Ru3Mo on HfO2, with 2 interfacial O atoms per nm² by ML-r2SCAN (remark: a learned potential made the glass) → unrelaxed work of separation 2.40 J/m²
I4/mcm Mo5Ge3 (100)/I4/mcm SrS2 (001) interface by ML-r2SCAN+rVV10 with HSE06 band edges (remark: this method failed a lab check) → electron barrier 1.49 eV
amorphous 91.3SiO2·6.2TiO2·2.6Y2O3 by an ML model of a learned potential → density 2.31 g/cm³
tetragonal RhMn3La2P4 (P-4m2) by ML-r2SCAN → bulk modulus 92 GPa
orthorhombic Nd3La3B2S6O6 (Immm) by ML-r2SCAN (remark: 4f levels left out) → predicted band gap 1.92 eV
Au (111) on top of Mg-terminated KMgF3 (001) by ML-r2SCAN+rVV10 (remark: this method failed a lab check) → work of separation 0.48 J/m²
triclinic Sc2BaF8(-111) slab (P-1) by ML-r2SCAN → surface energy 0.46 J/m²
rhombohedral ZnW8Sc3 (R3m) by ML-r2SCAN → formation energy 0.02 eV per atom
Sc (0001) on top of Al-terminated AlB2 (0001) by ML-r2SCAN+rVV10 (remark: this method failed a lab check) → work of separation 4.01 J/m²
orthorhombic WSc3N5 (Pnma) by ML-r2SCANh → electronic permittivity 7.27
monoclinic Zn3Cu8Ni (Pm) by ML-r2SCAN → shear modulus 50 GPa
interface of Al0.625Ga0.375As0.9375Sb0.0625 with Ge0.28125Si0.71875, strained to ZnSe0.9375Te0.0625 (110) by ML-HSE06 with spin–orbit coupling (remark: this method failed a lab check) → hole barrier from the first layer into the second -0.36 eV
RaBiPtO6 (P312) by ML-HSE06 → predicted band gap 0.46 eV
Fm-3m MgS(100) on Cm ScAl3N4(010) [wurtzite (11-20)] by ML-r2SCAN+rVV10 with HSE06 band edges → valence offset (film less substrate) 0.26 eV
MgLa contact to InGaAs2 (110) by ML-r2SCAN → interface energy -2.27 J/m²
monoclinic Au2PtScNi8 (P2/m) by ML-r2SCAN → shear modulus 71 GPa
triclinic C20H20CoN6O10(112) slab (P-1) by ML-r2SCAN+rVV10 → surface energy 0.25 J/m²
Pd5In3 contact to Si (100) by ML-r2SCAN with HSE06 band edges (remark: this method failed a lab check) → electron barrier 0.62 eV
monoclinic NpSrO4 (C2/m) by ML-r2SCAN → electron effective mass 3.8 electron masses
In (101) on top of Li2CO3 (001) by ML-r2SCAN+rVV10 with HSE06 band edges → electron barrier 3.33 eV
hexagonal AlHf2S (P63/mmc) by ML-r2SCAN → phonon-limited resistivity at 300 K 26.8 μΩ cm
orthorhombic Sb3As (Pmm2) by ML-HSE06 → predicted band gap 0.00 eV
Rb2EuF5 (Pnma) by ML-PBE0 → predicted band gap 6.20 eV
amorphous Sn69In23Si8 oxide by ML-r2SCAN+rVV10 (remark: a learned potential made the glass) → density 6.33 g/cm³